Machine-learning estimates for real and hypothetical materials.

Within ML-DFT-HSE06, Sr3CaPa2Ti2O12 in Cmcm, No. 63 is found to have an estimated bandgap of 1.32 eV.

Cs3Lu2GeAuO6 in P21/c, No. 14 was studied in ML-DFT-HSE06, where its estimated bandgap equals 3.15 eV.

Within ML-DFT-HSE06, MgVZnF6 in P42/mnm, No. 136 is found to have an estimated bandgap of 3.22 eV.

Within ML-DFT-HSE06, C6H12N2O7As2 in P-1, No. 2 is found to have an estimated bandgap of 5.63 eV.

HgW2Se2S2 in Pm, No. 6 was studied in ML-GW (G0W0@r²SCAN), where its estimated bandgap equals 1.05 eV.

Li3Zr2SbS6 in P3m1, No. 156 was studied in ML-DFT-HSE06, where its estimated bandgap equals 0.11 eV.

Within ML-DFT-HSE06, Sr9Zn3W4N16 in I4/mmm is found to have an estimated bandgap of 1.57 eV.

SrLa4Y3Ge5Te14 in P-4m2 was studied in ML-DFT-HSE06, where its estimated bandgap equals 0.00 eV.

CaLa2SnO6 in P-1, No. 2 was studied in ML-DFT-HSE06, where its estimated bandgap equals 5.44 eV.

Within ML-DFT-HSE06, Cu2TaS6 in Pbca, No. 61 is found to have an estimated bandgap of 0.22 eV.

Within ML-DFT-HSE06, K10TaW2SbS16 in I-4, No. 82 is found to have an estimated bandgap of 2.47 eV.

Within ML-DFT-HSE06, Mg2Sr(HfN2)3 in P63/mcm, No. 193 is found to have an estimated bandgap of 1.96 eV.

Cs2InGaTe4 in I-42m, No. 121 was studied in ML-DFT-HSE06, where its estimated bandgap equals 1.81 eV.

Li5TcO6 in C2/m, No. 12 was studied in ML-DFT-HSE06, where its estimated bandgap equals 2.52 eV.

In5GaCl8 in F-43m was studied in ML-DFT-HSE06, where its estimated bandgap equals 3.44 eV.

Within ML-DFT-HSE06, MgGa2TiO6 in P63mc, No. 186 is found to have an estimated bandgap of 4.52 eV.